Within ML-r2SCAN meta-GGA, Pd2Ni2CdNb (Amm2) is found to have a density of states at the Fermi level of 0.499 per eV per atom.
MgO2Al2 (P4/mbm) was studied in ML-r2SCAN meta-GGA, where its density of states at the Fermi level equals 0.091 per eV per atom.
Within ML-r2SCAN meta-GGA, Pd6TaTi (P4/mmm) is found to have a density of states at the Fermi level of 0.706 per eV per atom.
SnFe18Ti15Hf2 (P1) was studied in ML-r2SCAN meta-GGA, where its density of states at the Fermi level equals 0.298 per eV per atom.
Bi3Rh2La (Pmc21) was studied in ML-r2SCAN meta-GGA, where its density of states at the Fermi level equals 0.562 per eV per atom.
PtPd3Ba8O12 (Immm) was studied in ML-r2SCAN meta-GGA, where its density of states at the Fermi level equals 0.211 per eV per atom.
Sn2AuSc4 (Cmmm) was studied in ML-r2SCAN meta-GGA, where its density of states at the Fermi level equals 0.633 per eV per atom.
Within ML-r²SCAN+rVV10, ZrBS (Cmcm) is found to have a density of states at the Fermi level of 0.220 per eV per atom.